Surrogate-model predictions

HfO2 in Pca21, W_Hf–W_Hf complex / ML-HSE06 / E_bind (positive = bound) for (W_Hf–W_Hf) (q = -2) formed from W_Hf (q = -1) + W_Hf (q = -1): 0.36 eV